Surrogate-model predictions

Within estimated r2SCAN+rVV10, Pb(111)/V3Sn(111) is found to have a work of separation W_sep of 2.28 J/m2.
Within estimated r2SCAN+rVV10, Rh(110)/PbTi3O7(001) (remark: this method failed a lab check: work of separation) is found to have a work of separation W_sep of 1.69 J/m2.
KErTe2(10-14)/c-BN(110) was studied in estimated r2SCAN+rVV10, where its work of separation W_sep equals 0.43 J/m2.
Within estimated r2SCAN+rVV10, Nb3B2(100)/Y2Si2O7(110) (remark: this method failed a lab check: work of separation) is found to have a work of separation W_sep of 1.77 J/m2.
Within estimated r2SCAN+rVV10, P6322 Ni3N(11-21) on P63/mmc GaS(0001) (remark: this method failed a lab check: work of separation) is found to have a work of separation W_sep of 0.89 J/m2.
Within estimated r2SCAN+rVV10, a Ce(001)/Sr-terminated orthorhombic perovskite-structured SrHfO3(101) stack (remark: this method failed a lab check: a work of adhesion's change between two substrates) is found to have a work of separation W_sep of 1.27 J/m2.
PtTe(0001)/CuGaSe2(110) was studied in estimated r2SCAN+rVV10 (remark: this method failed a lab check: work of separation), where its work of separation W_sep equals 0.31 J/m2.
Within estimated r2SCAN+rVV10, P3121 IrGe4(0001) on R-3 MgPSe3(0001) (remark: this method failed a lab check: work of separation) is found to have a work of separation W_sep of 0.55 J/m2.
Within estimated r2SCAN+rVV10, an Al(111)/Pb-terminated tetragonal perovskite-structured PbTiO3(100) stack (remark: this method failed a lab check: a work of adhesion's change between two substrates) is found to have a work of separation W_sep of 0.72 J/m2.
Within estimated r2SCAN+rVV10, Zr3Te(110)/LaLuO3(100) (remark: this method failed a lab check: work of separation) is found to have a work of separation W_sep of 2.07 J/m2.
MnSb(10-10)/RhSi(110) was studied in estimated r2SCAN+rVV10, where its work of separation W_sep equals 1.85 J/m2.
P63/mmc Ru(10-11) on Pm-3m ThTe(111) was studied in estimated r2SCAN+rVV10, where its work of separation W_sep equals 3.8 J/m2.
CaI2(0001)/Rh2O3(100) was studied in estimated r2SCAN+rVV10, where its work of separation W_sep equals 0.53 J/m2.
Within estimated r2SCAN+rVV10, Cmcm TiSi2(010) on Cmcm Ca3VN3(100) (remark: this method failed a lab check: work of separation) is found to have a work of separation W_sep of 1.7 J/m2.
YMg(111)/Co2FeAl(111) was studied in estimated r2SCAN+rVV10, where its work of separation W_sep equals 3.28 J/m2.
ZrGe2(001)/Nb(100) was studied in estimated r2SCAN+rVV10, where its work of separation W_sep equals 3.49 J/m2.
Within estimated r2SCAN+rVV10, TiW(100) [bcc (100)]/ScS(100) is found to have a work of separation W_sep of 1.99 J/m2.
Ti5Si3(10-11)/Pd3B(001) was studied in estimated r2SCAN+rVV10, where its work of separation W_sep equals 3.82 J/m2.
ZrH2(101)/Cr(100) was studied in estimated r2SCAN+rVV10, where its work of separation W_sep equals 2.6 J/m2.
Within estimated r2SCAN+rVV10, NbB2(10-11)/trigonal La2O3(01-11) (remark: this method failed a lab check: work of separation) is found to have a work of separation W_sep of 1.25 J/m2.
Within estimated r2SCAN+rVV10, P63/mmc Ru(10-10) on P21212 Pd7Se4(110) is found to have a work of separation W_sep of 3.37 J/m2.
Ti2AlN(10-10)/RbDyO2(0001) was studied in estimated r2SCAN+rVV10 (remark: this method failed a lab check: work of separation), where its work of separation W_sep equals 0.5 J/m2.
ThNi2(10-11)/SnSe(010) (Cmcm) was studied in estimated r2SCAN+rVV10 (remark: this method failed a lab check: work of separation), where its work of separation W_sep equals 1.47 J/m2.
Within estimated r2SCAN+rVV10, fcc Co(100)/PtCoO2(11-20) is found to have a work of separation W_sep of 2.84 J/m2.
Within estimated r2SCAN+rVV10, SrMg(100)/RbSmS2(0001) (remark: this method failed a lab check: work of separation) is found to have a work of separation W_sep of 0.21 J/m2.
Within estimated r2SCAN+rVV10, LaMg(100)/NbIr3(110) is found to have a work of separation W_sep of 4.17 J/m2.
CrB4(100)/Si(100) was studied in estimated r2SCAN+rVV10 (remark: this method failed a lab check: work of separation), where its work of separation W_sep equals 3.92 J/m2.
Within estimated r2SCAN+rVV10, TaSi2(10-11)/Pb(111) is found to have a work of separation W_sep of 1.66 J/m2.
Within estimated r2SCAN+rVV10, La2BiO2(103)/TiSi2(001) (Fddd) is found to have a work of separation W_sep of 1.6 J/m2.
Cr3C2(001)/Cr(110) was studied in estimated r2SCAN+rVV10, where its work of separation W_sep equals 5.04 J/m2.
TaN(10-11) (P-6m2)/AgInS2(110) was studied in estimated r2SCAN+rVV10 (remark: this method failed a lab check: work of separation), where its work of separation W_sep equals 2.97 J/m2.
Within estimated r2SCAN+rVV10, PrB6(111)/RuAl(100) is found to have a work of separation W_sep of 4.25 J/m2.